Within ML-r2SCAN+rVV10, a-HfO2–ZrO2–GeO2–Al2O3 (78.2 mol% HfO2, 14.2 mol% ZrO2, 6.1 mol% GeO2, 1.5 mol% Al2O3) (remark: a learned potential made the glass) is found to have a mass per unit volume of 8.5 g/cm³. amorphous In51Te49 was studied in ML-r2SCAN+rVV10 (remark: a learned potential made the glass), where its mass per unit volume equals 5.6 g/cm³. Within ML-r2SCAN+rVV10, a-Y11In8Te31Se50 (at.%) (remark: a learned potential made the glass) is found to have a mass per unit volume of 5.3 g/cm³. Within ML-r2SCAN+rVV10, a-Si0.9Zr0.1O1.33N0.44 (remark: a learned potential made the glass) is found to have a mass per unit volume of 2.7 g/cm³. Within ML-r2SCAN+rVV10, amorphous Hf73Cu27 oxide (remark: a learned potential made the glass) is found to have a mass per unit volume of 8.9 g/cm³. Within ML-r2SCAN+rVV10, a-Pb73Si21S6 (at.%) (remark: a learned potential made the glass) is found to have a mass per unit volume of 7.5 g/cm³. amorphous B52Si41Cu7 oxide was studied in ML-r2SCAN+rVV10 (remark: a learned potential made the glass), where its mass per unit volume equals 2.2 g/cm³. amorphous Ru69P19Ti8Nb4 was studied in ML-DFT-r2SCAN (remark: a learned potential made the glass), where its mass per unit volume equals 8.9 g/cm³. a-Ta66Al20S14 (at.%) was studied in ML-r2SCAN+rVV10 (remark: a learned potential made the glass), where its mass per unit volume equals 12.6 g/cm³. Within ML-r2SCAN+rVV10, amorphous Sb73Si10Ti9Sn8 oxide (remark: a learned potential made the glass) is found to have a mass per unit volume of 5.3 g/cm³. Within ML-r2SCAN+rVV10, a-P9Te91 (at.%) (remark: a learned potential made the glass) is found to have a mass per unit volume of 5.6 g/cm³. Within ML-r2SCAN+rVV10, amorphous Ge64Si36 oxynitride with 80% N (remark: a learned potential made the glass) is found to have a mass per unit volume of 4.2 g/cm³. Within ML-r2SCAN+rVV10, a-Si0.72Y0.28O1.13N0.49 (remark: a learned potential made the glass) is found to have a mass per unit volume of 3.5 g/cm³. amorphous Ge27Te24Se49 was studied in ML-r2SCAN+rVV10 (remark: a learned potential made the glass), where its mass per unit volume equals 4.6 g/cm³. amorphous Al47B41Mg12 oxide was studied in ML-r2SCAN+rVV10 (remark: a learned potential made the glass), where its mass per unit volume equals 2.6 g/cm³. a-Ga2O3–La2O3–ZrO2 (47 mol% Ga2O3, 23.9 mol% La2O3, 29.1 mol% ZrO2) was studied in ML-r2SCAN+rVV10 (remark: a learned potential made the glass), where its mass per unit volume equals 5.6 g/cm³.